Estimated by a model fitted to DFT

Task: estimate the ML-estimated HSE06 result for Y substituting for Ga paired with a C atom at an interstitial site in wurtzite GaN (space group P63mc).
Answer: binding energy (positive if they attract) (Y_Ga(0) + C_i(+1) → Y_Ga–C_i(+1)) 0.31 eV

Q: What does surrogate HSE06 give for the Na_Mo-V_S complex in molybdenite (MoS2) (space group P63/mmc)?
A: The equilibrium binding energy at the conduction band's bottom is 0.24 eV.